# Surrogate-model predictions for possibly hypothetical materials (not first-principles results)

At the ML-r2SCAN level, crystalline Ni3Ir in contact with ZrO2, with 4.5 O/nm² at the interface (remark: a learned potential made the glass) shows an unrelaxed work of adhesion of 2.17 J/m2.

According to ML-r2SCAN+rVV10, F-43m InP(100) on Pnma SrZrO3(010) (remark: this method failed a lab check) has a separation work of 1.17 J/m2.

At the ML-r2SCAN+rVV10 level, Li2ZnSnSe4 (Pc) (at 300 K) shows a lattice thermal conductivity without isotope scattering of 5.0 W/mK.

According to ML-r2SCAN+rVV10, Al3Sc(111) on LaAlO3(11−20) (rhombohedral perovskite structure) (remark: this method failed a lab check) has an ideal work of separation (W_sep) of 1.28 J/m2.

At the ML-r2SCAN level, Sn2Er3Te4Se2 (C2/m) shows a ρ(300 K) of 104 μΩ·cm.

According to ML-PBEsol with spin–orbit coupling, Ru4TiY14Se6 (C2/m) has a ρ(300 K) of 194 μΩ·cm.

At the ML-r2SCAN+rVV10 level, the Al2MgSiN4(0001) surface (R3m) shows a VBM depth below vacuum of 4.28 eV.

According to ML-r2SCAN+rVV10, S-Ga-Bi-Ag glass (26 at.% Ga, 22 at.% Bi and 11 at.% Ag, balance S) (remark: a learned potential made the glass) has an energy of formation of -0.36 eV atom⁻¹.

At the ML-HSE06 with spin–orbit coupling level, the AlAs0.3125P0.6875/Ge heterojunction grown on Al0.9375Ga0.0625P(110) (remark: this method failed a lab check) shows a conduction-band offset (Ge minus AlAs0.3125P0.6875) of 0.19 eV.

At the ML-RPBE level, the (1-10) surface of Hf2MnCo (P-1) shows a DFT-RPBE adsorption energy E_ads of H of -0.87 eV.

At the ML-r2SCAN+rVV10 with HSE06 band edges level, the Nb(110)/Li-terminated LiAlO2(101) (γ-LiAlO2 type) interface shows an n-type Schottky barrier height of 1.65 eV.

At the ML-r2SCAN level, the FeMg2B5(100) surface (Cmcm) shows a workfunction of 4.29 eV.